## monoclinic rubidium tellurite in #14, at T = 300 K
ML-r²SCAN results
four phonon percent of heat carrying phonons scattering: 21.0

## GdMoO4F in P21/c, at 300 K
ML-r²SCAN results
four phonon percent of heat carrying phonons scattering: 17.2

## BiPtScSe6 in P42nm, at 300 K
ML-r²SCAN results
four phonon percent of heat carrying phonons scattering: 6.0

## ZnMo3O6(PO4)2 in P21/m, at 300 K
ML-r2SCAN+U results
four phonon percent of heat carrying phonons scattering: 21.2

## monoclinic Sr4Mg2O7 in #14, at T = 300 K
ML-r²SCAN results
four phonon percent of heat carrying phonons scattering: 12.5

## BaAgCuSiSe4 in I-4, at 300 K
ML-r2SCAN+rVV10 results
four phonon percent of heat carrying phonons scattering: 19.4

## hexagonal Ga2(HAsO3)3 in #176, at T = 300 K
ML-r²SCAN results
four phonon percent of heat carrying phonons scattering: 21.5

## monoclinic niobium oxynitride in #14, at T = 300 K
ML-r²SCAN results
four phonon percent of heat carrying phonons scattering: 2.14

## monoclinic FeInIrS5 in #9, at T = 300 K
ML-r2SCAN+rVV10 results
four phonon percent of heat carrying phonons scattering: 5.54

## monoclinic NaAg23(PO4)8 in #7, at T = 300 K
ML-r²SCAN results
four phonon percent of heat carrying phonons scattering: 24.0

## triclinic SrSbF7 in #2, at T = 300 K
ML-r²SCAN results
four phonon percent of heat carrying phonons scattering: 25.8

## Bi2PtZnO6 in P1, at 300 K
ML-r2SCAN+U results
four phonon percent of heat carrying phonons scattering: 11.4